Surrogate-model predictions for possibly hypothetical materials (not calculations).

- Ba-Ir-Ti compound Ba₂Ir₂Ti (C2/c): ML-r2SCAN imaginary part of the interband dielectric function at 0.5 eV 34.3
- V-Mn-Al compound V₄MnAl (C2/m): ML-r2SCAN imaginary part of the interband dielectric function at 0.5 eV 67
- Cu-Au-Ga compound Cu₆AuGa₂ (Fmmm): ML-r2SCAN imaginary part of the interband dielectric function at 0.5 eV 70
- Ca-La-Dy-In compound CaLa₅Dy₃In₃ (Immm): ML-r2SCAN imaginary part of the interband dielectric function at 0.5 eV 61
- Mg4Al6NiAg3Ru5 (R3m): ML-r2SCAN imaginary part of the interband dielectric function at 0.5 eV 54
- Y₄InTe₂S (P2/m): ML-r2SCAN+rVV10 imaginary part of the interband dielectric function at 0.5 eV 26.5
- barium indium tin fluoride BaInSnF (P4/nmm): ML-r2SCAN+rVV10 imaginary part of the interband dielectric function at 0.5 eV 1.10
- W-Sc-Al compound WSc₂Al₆ (P6/mmm): ML-r2SCAN imaginary part of the interband dielectric function at 0.5 eV 32.9
- Ba-Ir-Au compound BaIr₂Au₁₀ (Fmmm): ML-r2SCAN imaginary part of the interband dielectric function at 0.5 eV 68
- Ti-Pd-Zn compound Ti₃PdZn₂ (P4/mmm): ML-r2SCAN imaginary part of the interband dielectric function at 0.5 eV 59
- Ti9Cu10Ru6W5 (P4/mmm): ML-r2SCAN imaginary part of the interband dielectric function at 0.5 eV 64
- Ti-Hf compound TiHf₂ (Cmcm): ML-r2SCAN imaginary part of the interband dielectric function at 0.5 eV 51
- LaTa₂InPtRh₄ (Immm): ML-r2SCAN imaginary part of the interband dielectric function at 0.5 eV 53
- Ag-Zn-Al compound Ag₆Zn₃Al₂ (Pmm2): ML-r2SCAN imaginary part of the interband dielectric function at 0.5 eV 96
- LaRh2Cu10 (P-31c): ML-r2SCAN imaginary part of the interband dielectric function at 0.5 eV 98
- Zr-Rh-Co compound Zr₄RhCo (P4/mcc): ML-r2SCAN imaginary part of the interband dielectric function at 0.5 eV 112